According to ML-HSE06, Be3Zn21Te8Se16 (Pm) has an estimated band-gap energy of 2.25 eV. At the ML-r2SCAN level, the K_P–P_K double antisite in type III KGdP4O12 (charge: 0) shows an E_f (close antisite pair) of 6.08 eV.